## WMoS4 (P-6m2), Mo vacancy
ML-HSE results
remark: further charges may be stable
(+1/0) defect level above the top of the valence band: 0.01 eV